Neural-network predictions (not first-principles results)

Mg in hcp Co at 600 K; ML-DFT (r2SCAN); ΔG_seg at grain boundaries -0.5 eV
intermetallic Ca2ScGa3 in Cmmm; ML-DFT (r2SCAN); formation energy -0.5 eV per atom
barium scandium tin oxide (BaSc2SnO6) in R3; ML-hybrid DFT (HSE06); optical permittivity ε_opt 3.9
amorphous Bi0.31Te0.33S0.36; ML-r²SCAN with HSE06's shift (remark: a learned potential made the glass; this method failed a lab check); predicted Tauc optical gap 1.1 eV
MoTmO4F in C2/m, H in an interstitial position, in the growth limit that most favours this defect; ML-r²SCAN with HSE06 band edges (remark: further charges may be stable); midgap formation energy 0.2 eV
Ni2Cr2Nb6Y5Sr5 in I4/mmm, (102) surface plane; ML-DFT (r2SCAN); E_vac − E_F 3.0 eV
SrTiO3–Y0.5La0.5ScO3 heterointerface, pseudomorphic on AgTaO3(001); an ML model of a dielectric-dependent hybrid with spin–orbit coupling (remark: this method failed a lab check); VBM of SrTiO3 relative to La0.5Y0.5ScO3 0.3 eV
two-layer FeCoTe4; ML-r²SCAN+rVV10 (remark: this method failed a lab check); separation work 0.57 J/m^2
BaB3P12N3H in P2/m; ML-DFT (r2SCAN); bulk modulus K 46 GPa
intermetallic Rh36IrSn23 in P1, (10-1) surface plane; ML-DFT (r2SCAN); E_vac − E_F 4.6 eV
Fm-3m Ca(111) on Pnma TiSi(210); ML-r²SCAN+rVV10 (remark: this method failed a lab check); interface separation energy 1.8 J/m^2
chromium ruthenium oxide (CrRuO3) in R-3, T/K = 300; ML-r²SCAN+U; k_L (no isotope scattering) 37 W/(m·K)
triclinic CaGe2O5(100) on orthorhombic InS(101); ML-r²SCAN+rVV10 with HSE06 band edges; VBM of CaGe2O5 relative to InS -2.9 eV
hexagonal MoS2(0001) on kesterite Cu2ZnSnS4(001), lattice match 3; ML-r²SCAN+rVV10 with HSE06 band edges; VBM of MoS2 relative to Cu2ZnSnS4 -0.4 eV
amorphous Al0.63Mg0.26Zr0.11O1.425; ML-DFT (r2SCAN) (remark: a learned potential made the glass); dielectric constant κ (static) 10
Sr2B2O5 in P21/c, at 300 K; ML-DFT (r2SCAN); k_L (no isotope scattering) 2.4 W/(m·K)
Au(111) on LaAlO3(11−20) (rhombohedral perovskite structure); ML-r²SCAN+rVV10 with HSE06 band edges; n-type Schottky barrier height 2.1 eV
Mg2Ca6P2Te5 in R-3m; ML-r²SCAN+rVV10; shear modulus G 32 GPa
amorphous B0.15C0.85 (1.945 g/cm3); ML-r²SCAN+rVV10 (remark: a learned potential made the glass); energy of formation 0.5 eV per atom
lanthanum bismuth selenide (La5BiSe4) in Immm; ML-r²SCAN+rVV10; predicted energy band gap 0.0 eV
MoTe5O18 in P-3; ML-r²SCAN+rVV10; formation energy -1.2 eV per atom
amorphous SiO2–HfO2 dielectric stack incorporating a layer of Y–Lu–O with cation fractions of 75% Y and 25% Lu; ML-DFT (r2SCAN) (remark: a learned potential made the glass; this method failed a lab check; the HfO2 is largely crystalline); shift in threshold voltage -0.35 V
intermetallic CoTiZn2In in Amm2, Zn(i) diffusion, path: the easiest; ML-r²SCAN on a learned potential's paths; activation energy for migration 0.2 eV
orthorhombic TiGe2(010) on a cubic CoSi(100) substrate; ML-r²SCAN+rVV10 (remark: this method failed a lab check); interface separation energy 2.6 J/m^2
strontium actinium scandium oxide (SrAcScO4) in P-1; ML-DFT (r2SCAN); hole mass 3.0 mₑ
lithium hydrazinium fluoroberyllate in Pna21, (110) surface plane; ML-DFT (r2SCAN); VBM depth below vacuum 7.2 eV
BaGa on amorphous HfO2; ML-DFT (r2SCAN) (remark: a learned potential made the glass; this method failed a lab check); WF_eff 3.3 eV
potassium silver nickel fluoride (K2AgNiF6) in I4/mmm, (101) surface plane, from the bulk band edges; ML-r²SCAN+U; VBM depth below vacuum 5.7 eV
strontium orthoborate in Pnnm, H in an interstitial position; an ML model of the study of a defect (r²SCAN, against HSE06's band edges) (remark: further charges may be stable); ΔH_f of the defect at E_F = E_VBM + E_g/2 in its most favorable growth limit 1.4 eV
mercury selenide in P63/m; ML-r²SCAN+rVV10; plasma frequency 0.8 eV
CdAs2F12 in P-1; ML-r²SCAN+U+rVV10; hole mass 20 mₑ
tantalum titanium nitride (Ta4Ti29N27) in Cm; ML-DFT (r2SCAN); ρ(300 K) 64 μΩ cm